Rough figures, taken from calculations and perturbed at random.

The value we adopt for the approximate HSE06 hybrid DFT energy of segregation from the silicon interior to the interface of Tl in place of Ge or Si at the interface of Ge on Si(111) (1.95×10¹⁴ per cm²) is -0.35 eV.
Approximate r2SCAN meta-GGA puts the energy of segregation from the germanium interior to the interface for Si_Ge at the GaAs/Ge(001) heterointerface (1.55×10¹⁴ atoms/cm²) at about -0.10 eV.
Estimated migration energy (E_m) for three-dimensional transport for interstitial Na diffusion in CaF2 (Fm-3m, cubic, fluorite-type, singly positive) (approximate HSE06 hybrid DFT): 2.42 eV.
Within approximate r2SCAN meta-GGA, the migration energy (E_m) for three-dimensional transport for Mg migration by the interstitial mechanism in BAs (F-43m, zinc-blende, charge +2) comes to about 2.03 eV.
Using approximate r²SCAN+rVV10, we find that the work of separation per unit area for a MgPSe3(0001) [R-3]/ZnSiO3(100) [C2/c] junction is 0.0 J m-2.
